Output of a DFT surrogate for possibly hypothetical materials (not calculations)

formula	method	remark	hole barrier from the first layer into the second [eV]
SrZrO3/PbTiO3 on PbZrO3(001)	an ML model of a dielectric-dependent hybrid + spin-orbit coupling	this method failed a lab check	-1.49
junction between LaAlO3 and Ba0.5Ca0.5TiO3, coherently strained to (001)-oriented PbSnO3	an ML model of a dielectric-dependent hybrid + spin-orbit coupling	this method failed a lab check	-0.15
junction between PbZrO3 and LaScO3, coherently strained to (001)-oriented LSAT	an ML model of a dielectric-dependent hybrid + spin-orbit coupling	this method failed a lab check	0.88
junction between SrZrO3 and LaAl0.25Sc0.75O3, coherently strained to (001)-oriented NaTaO3	an ML model of a dielectric-dependent hybrid + spin-orbit coupling	this method failed a lab check	-0.54
junction between β-(Al0.125Ga0.875)2O3 and β-Ga2O3, coherently strained to (010)-oriented β-In0.25Ga1.75O3	an ML model of a dielectric-dependent hybrid + spin-orbit coupling	this method failed a lab check	0.03
junction between SrTiO3 and CaHfO3, coherently strained to (001)-oriented YScO3	an ML model of a dielectric-dependent hybrid + spin-orbit coupling	this method failed a lab check	0.73
junction between Ba0.5Pb0.5Zr0.5Sn0.5O3 and LaLuO3, coherently strained to (001)-oriented LSAT	an ML model of a dielectric-dependent hybrid + spin-orbit coupling	this method failed a lab check	-0.24
junction between PbTiO3 and Ba0.5Sr0.5TiO3, coherently strained to (001)-oriented La0.5Bi0.5ScO3	an ML model of a dielectric-dependent hybrid + spin-orbit coupling	this method failed a lab check	0.75
junction between NaTa0.25Nb0.75O3 and KNbO3, coherently strained to (001)-oriented La0.5Y0.5ScO3	an ML model of a dielectric-dependent hybrid + spin-orbit coupling	this method failed a lab check	-0.02
junction between PbZr0.75Ti0.25O3 and SrZr0.75Ti0.25O3, coherently strained to (001)-oriented PbSnO3	an ML model of a dielectric-dependent hybrid + spin-orbit coupling	this method failed a lab check	1.13
junction between AgNbO3 and LaAl0.75Lu0.25O3, coherently strained to (001)-oriented SrHf0.75Ti0.25O3	an ML model of a dielectric-dependent hybrid + spin-orbit coupling	this method failed a lab check	0.57
junction between β-Al0.5In0.25Ga1.25O3 and β-Al1.5In0.25Ga0.25O3, coherently strained to (010)-oriented β-Al0.5Ga1.5O3	an ML model of a dielectric-dependent hybrid + spin-orbit coupling	this method failed a lab check	0.31